Machine-learning estimates, not calculations

crystal; functional; remark; work of separation [J/m²]
cubic LaS (100)/monoclinic Pt6Si5 (001) interface; ML-estimated r²SCAN+rVV10; -; 2.13
Ti (0001) on a monoclinic tungsten trioxide-structured WO3 (010) substrate; ML-estimated r²SCAN+rVV10; this method failed a lab check: a work of adhesion's change between two substrates; 3.9
L12 TmIn3 (110)/face-centered cubic Au (111) interface; ML-estimated r²SCAN+rVV10; -; 2.34
Mg (0001) on a rock salt-structured ZrC (110) substrate; ML-estimated r²SCAN+rVV10; this method has passed no lab check, and failed one on pairs that react; 2.72
rhombohedral Ni3Se2 (01-12)/cubic Mg2Sn (111) interface; ML-estimated r²SCAN+rVV10; this method failed a lab check: work of separation; 0.72
hexagonal Hf2S (0001)/cubic spinel ZnAl2S4 (111) interface; ML-estimated r²SCAN+rVV10; this method failed a lab check: work of separation; 2.71
cubic TmAu (110)/cubic Ar (100) interface; ML-estimated r²SCAN+rVV10; this method failed a lab check: work of separation; 0.22
hexagonal Tc (10-11)/tetragonal MoO2 (101) interface; ML-estimated r²SCAN+rVV10; -; 3.36
tetragonal CuBSe2 (103)/cubic GaP (110) interface; ML-estimated r²SCAN+rVV10; -; 0.7
Y (0001) on a W-terminated tungsten carbide-structured WC (0001) substrate; ML-estimated r²SCAN+rVV10; this method has passed no lab check, and failed one on pairs that react; 3.22
tetragonal Pt2Si (101)/tetragonal ZnP2 (001) interface; ML-estimated r²SCAN+rVV10; this method failed a lab check: work of separation; 1.53
P63/mmc MnSb(10-10) on I-42m Cu2ZnSiTe4(001); ML-estimated r²SCAN+rVV10; this method failed a lab check: work of separation; 0.66
cubic V3Si (110)/orthorhombic GdScO3 (100) interface; ML-estimated r²SCAN+rVV10; this method failed a lab check: work of separation; 2.59
cubic BaSe (100)/wurtz-stannite AgCd2GaS4 (100) interface; ML-estimated r²SCAN+rVV10; -; 0.92
monoclinic CuAl (001)/cubic V3Si (110) interface; ML-estimated r²SCAN+rVV10; -; 4.05
tetragonal Ba3SiO5 (112)/inverse perovskite K3AuO (110) interface; ML-estimated r²SCAN+rVV10; -; 1.21